Surrogate-model predictions

Formula & Space group & System & Theory & Remark & Result \\
\hline
diamond (C) & - & Ni in an interstitial position next to S at a substitutional site ($\mathrm{Ni_{i}}$–$\mathrm{S_{C}}$) & ML-HSE06 & shallow levels aren't counted & charge-state transition level (+2/+1) referenced to the VBM 1.15 eV \\
bixbyite In$_2$O$_3$ & - & Zn incorporated on the In sublattice next to I incorporated on the O sublattice ($\mathrm{Zn_{In}}$–$\mathrm{I_{O}}$) & surrogate HSE06 & shallow levels aren't counted & charge-state transition level (+4/+2) referenced to the VBM 0.42 eV \\
diamond cubic Si & Fd-3m & Pt on Si's site next to interstitial Mn & ML-HSE06 & shallow levels aren't counted & charge-state transition level (+2/+1) referenced to the VBM 0.04 eV \\
ordered Hf$_{0.5}$Zr$_{0.5}$O$_2$ & Pc & Zn incorporated on the Hf sublattice next to Zn incorporated on the Hf sublattice ($\mathrm{Zn_{Hf}}$–$\mathrm{Zn_{Hf}}$), ordered alloy & ML-predicted HSE06 & shallow levels aren't counted & charge-state transition level (−1/−2) referenced to the VBM 1.3 eV \\
monoclinic HfO$_2$ & - & I incorporated on the O sublattice next to Ca incorporated on the Hf sublattice ($\mathrm{I_{O}}$–$\mathrm{Ca_{Hf}}$) & ML-predicted HSE06 & shallow levels aren't counted & charge-state transition level (+6/+5) referenced to the VBM 0.15 eV \\
zircon (ZrSiO$_4$) & - & Mg incorporated on the Zr sublattice next to Ge incorporated on the Zr sublattice ($\mathrm{Mg_{Zr}}$–$\mathrm{Ge_{Zr}}$) & estimated HSE06 & shallow levels aren't counted & charge-state transition level (−2/−4) referenced to the VBM 5.19 eV \\
aluminum nitride AlN & - & C in an interstitial position next to Ga incorporated on the Al sublattice ($\mathrm{C_{i}}$–$\mathrm{Ga_{Al}}$) & estimated HSE06 & shallow levels aren't counted & charge-state transition level (0/−1) referenced to the VBM 3.63 eV \\
monoclinic ZrO2 & P21/c & Cl on O's site next to In on Zr's site & surrogate HSE06 & shallow levels aren't counted & charge-state transition level (+4/+2) referenced to the VBM 0.44 eV \\
θ-Al$_2$O$_3$ & - & Fe in an interstitial position next to C incorporated on the Al sublattice ($\mathrm{Fe_{i}}$–$\mathrm{C_{Al}}$) & estimated HSE06 & shallow levels aren't counted & charge-state transition level (+3/+2) referenced to the VBM 1.87 eV \\
alpha-quartz SiO$_2$ & P3$_2$21 & Li in an interstitial position next to F incorporated on the O sublattice ($\mathrm{Li_{i}}$–$\mathrm{F_{O}}$) & surrogate HSE06 & shallow levels aren't counted & charge-state transition level (+2/0) referenced to the VBM 3.75 eV \\
β-SiC & - & F incorporated on the Si sublattice next to Be incorporated on the C sublattice ($\mathrm{F_{Si}}$–$\mathrm{Be_{C}}$) & estimated HSE06 & shallow levels aren't counted & charge-state transition level (+2/+1) referenced to the VBM 0.09 eV \\
gallium nitride GaN & - & Ni in an interstitial position next to Cl incorporated on the N sublattice ($\mathrm{Ni_{i}}$–$\mathrm{Cl_{N}}$) & ML-HSE06 & shallow levels aren't counted & charge-state transition level (+4/+3) referenced to the VBM 0.07 eV \\
zinc-blende ZnSe & F-43m & Hf on Zn's site next to W on Zn's site & estimated HSE06 & shallow levels aren't counted & charge-state transition level (+3/+2) referenced to the VBM 0.83 eV \\
zinc oxide ZnO & - & native Zn interstitial next to Co in an interstitial position ($\mathrm{Zn_{i}}$–$\mathrm{Co_{i}}$) & ML-HSE06 & shallow levels aren't counted & charge-state transition level (+3/+1) referenced to the VBM 2.28 eV \\
indium gallium zinc oxide InGaZnO$_4$ & P2/m & P incorporated on the O sublattice next to Ca incorporated on the Zn sublattice ($\mathrm{P_{O}}$–$\mathrm{Ca_{Zn}}$), ordered alloy & ML-predicted HSE06 & shallow levels aren't counted & charge-state transition level (+1/0) referenced to the VBM 2.06 eV \\
cubic BAs & - & Sr incorporated on the B sublattice next to Nb incorporated on the B sublattice ($\mathrm{Sr_{B}}$–$\mathrm{Nb_{B}}$) & estimated HSE06 & shallow levels aren't counted & charge-state transition level (+2/+1) referenced to the VBM 0.2 eV \\
cadmium telluride CdTe & - & P incorporated on the Te sublattice next to C incorporated on the Te sublattice ($\mathrm{P_{Te}}$–$\mathrm{C_{Te}}$) & ML-HSE06 & shallow levels aren't counted & charge-state transition level (+1/−1) referenced to the VBM 0.4 eV \\
rutile SnO$_2$ & P4$_2$/mnm & Zn incorporated on the Sn sublattice next to P incorporated on the O sublattice ($\mathrm{Zn_{Sn}}$–$\mathrm{P_{O}}$) & ML-predicted HSE06 & shallow levels aren't counted & charge-state transition level (−1/−2) referenced to the VBM 2.83 eV \\
calcium fluoride CaF$_2$ & Fm$\bar{3}$m & vanadium in an interstitial position next to Mn incorporated on the Ca sublattice & ML-HSE06 & shallow levels aren't counted & charge-state transition level (+4/+3) referenced to the VBM 1.01 eV \\
molybdenite (MoS$_2$) & P6$_3$/mmc & Ca incorporated on the Mo sublattice next to B incorporated on the Mo sublattice ($\mathrm{Ca_{Mo}}$–$\mathrm{B_{Mo}}$) & ML-predicted HSE06 & shallow levels aren't counted & charge-state transition level (−1/−2) referenced to the VBM 0.67 eV \\
beta-Ga$_2$O$_3$ & C2/m & Cu in an interstitial position next to Li incorporated on the Ga sublattice ($\mathrm{Cu_{i}}$–$\mathrm{Li_{Ga}}$) & surrogate HSE06 & shallow levels aren't counted & charge-state transition level (0/−1) referenced to the VBM 3.01 eV \\
h-BN & - & Ta incorporated on the B sublattice next to Se incorporated on the N sublattice ($\mathrm{Ta_{B}}$–$\mathrm{Se_{N}}$) & ML-HSE06 & shallow levels aren't counted & charge-state transition level (+2/+1) referenced to the VBM 1.74 eV \\